* Ge$_{15}$Si in P$\bar{6}$m2, paired Si-on-Ge and Ge-on-Si antisites, charge: 0: ML-DFT-r2SCAN energy to exchange two nearby atoms -0.1 eV
* non-crystalline Sc–Mg–Si–O (17.9 at.% Sc, 15.8 at.% Mg, 7.9 at.% Si and 58.4 at.% O): ML-DFT-r2SCAN (remark: a learned potential made the glass) formation energy -3.2 eV/atom
* BaZn$_2$As$_2$O$_8$ in P2$_1$/c, (011) facet: ML-DFT-r2SCAN ionization energy 6.7 eV
* Fe$_5$N in C2/m: ML-DFT-r2SCAN predicted band gap 0.0 eV